At the ML-DFT-r2SCAN level, Na2SO4 in Fd-3m, No. 227 shows a high-frequency dielectric constant ε_∞ (r2SCAN) of 2.24.
At the ML-r2SCAN+rVV10 level, amorphous Te42Mo39W19 oxide (remark: a learned potential made the glass) shows a density ρ of 5.52 g/cm³.
According to ML-DFT-r2SCAN, W0.81La0.15Al0.04OxNy glass (N/(N+O) = 0.59) (remark: a learned potential made the glass) has a static relative permittivity of 19.8.
According to ML-DD-r2SCANH with spin-orbit coupling, Cs2Cd2O3 in P21/c, No. 14 has an estimated energy band gap of 2.89 eV.
At the ML model of a dielectric-dependent hybrid + SOC level, LaScO3/PbTiO3 on AgSbO3(001) (remark: this method failed a lab check) shows an E_v(first layer) - E_v(second layer) of -1.06 eV.
At the ML-DFT (LDA) level, a (10-1)-oriented surface of As3TeS6 in P21/m, No. 11 shows a work function of 5.16 eV.
According to ML-HSE06, on the structure from r2SCAN+rVV10, MnScGaS4 in Pnma, No. 62 has an ion-clamped dielectric constant from the HSE06 hybrid functional of 6.21.
According to ML-G0W0 with spin-orbit coupling, CdSc2HfTe6 in P4/nbm has an estimated energy band gap of 0.77 eV.
According to ML-r2SCAN+D4, ScBS3 in R-3, No. 148 has a mean κ_lat at 300 K with no phonon–isotope scattering (r2SCAN phonon BTE) of 8.3 W m⁻¹ K⁻¹.
According to ML-r2SCAN+rVV10, Hf0.81Al0.15Zr0.04O1.925 glass (remark: a learned potential made the glass) has a formation energy relative to the pure elements of -3.66 eV/atom.
At the ML-DFT-HSE06 level, Zr_Sc in ScTaO4 in Pnc2, No. 30 (remark: further charges may be stable) shows a (+/0) defect level above the top of the valence band of 4.87 eV.
According to ML-DFT-r2SCAN, BaPt2GeSb in P21/m has a ΔH_f of -0.85 eV/atom.
According to ML-DFT-r2SCAN, a (221)-oriented surface of Ti3W4N12 in P4/nbm, No. 125 has an E_surf of 1.11 J/m2.
At the ML-DFT-r2SCAN level, Y2ZnGe2 in C2/m shows a ΔH_f of -0.81 eV/atom.
According to ML-DFT-r2SCAN, Nb4VGa21Cu3Ir15 in P2/m, No. 10 has a K_0 of 201 GPa.
At the ML-DFT-HSE06 level, V_F in H2LiAl3F12 in R-3m, No. 166 (remark: further charges may be stable) shows a (0/-) defect level above the top of the valence band of 7.64 eV.
According to ML-r2SCAN, quasi-harmonic to first order, Ga8Si3Ge2 in C2, No. 5 has a r²SCAN orientation-averaged coefficient of linear thermal expansion at 300 K of 8.7 ppm/K.
At the ML-DFT-r2SCAN level, the (110) surface of Zr3Co5B2 in P4/mbm shows an E_surf of 2.56 J/m2.
At the ML model of a dielectric-dependent hybrid + SOC level, the PbHfO3/CaSnO3 heterojunction, strained to BiSc0.25In0.75O3 (001) (remark: this method failed a lab check) shows an E_c(second layer) - E_c(first layer) of -0.48 eV.
At the ML-DFT-r2SCAN level, ordered Mg0.75Cd0.25O in Cm, No. 8 shows a K_0 of 120 GPa.
According to ML-DFT-r2SCAN, a (001)-oriented surface of LiCu2Se2 in P-421m, No. 113 has an E_surf of 0.36 J/m2.
According to ML-DFT-r2SCAN, TlAlV2O8 in C2/m has an effective mass of holes of 1.94 mₑ.
According to ML-r2SCAN+rVV10, the Cd (0001)/ML MoS2 junction has a W_ad (unrelaxed) of 0.49 J/m2.
According to ML-r2SCAN+rVV10, a (001)-oriented surface of NaCuSnTe3 in P21/m, No. 11 has an E_surf of 0.30 J/m2.